Surrogate-model predictions

Within surrogate HSE, the Ba–Sc complex (Ba_Ge–Sc_Ge) in rutile germanium dioxide [P42/mnm, No. 136] is found to have a complex binding energy (E_F at the CBM, positive means attraction) of -0.56 eV. Within estimated HSE, In on Hf's site next to a vacancy of Hf in monoclinic HfO2 [P21/c] is found to have a complex binding energy ((In_Hf-Vac_Hf)• formed from In_Hf× + Vac_Hf•, positive means attraction) of 0.71 eV. Within ML-HSE, S on C's site next to Te on C's site in C [Fd-3m] is found to have a complex binding energy (E_F at the CBM, positive means attraction) of 3.49 eV. Within ML-predicted HSE, Ge on Ga's site next to interstitial C in wurtzite GaN [P63mc] is found to have a complex binding energy ((Ge_Ga-C_i)•• formed from Ge_Ga• + C_i•, positive means attraction) of -0.57 eV.